Predictions of a model fitted to DFT for possibly hypothetical materials (not simulated directly).

amorphous In-S-Se (31 at.% S and 26 at.% Se, balance In) was studied in ML-r2SCAN+rVV10 (remark: a learned potential made the glass), where its formation energy relative to the pure elements equals -0.6 eV atom⁻¹.
amorphous aluminum hafnium gallium oxide (Hf/(Al+Hf+Ga) = 0.27, Ga/(Al+Hf+Ga) = 0.18) was studied in ML-r2SCAN+rVV10 (remark: a learned potential made the glass), where its formation energy relative to the pure elements equals -3.2 eV atom⁻¹.